TaIr/BP(001) metal-semiconductor junction | ML-r²SCAN with HSE06 band edges (remark: this method failed a lab check) | ΦBn: 1.16 eV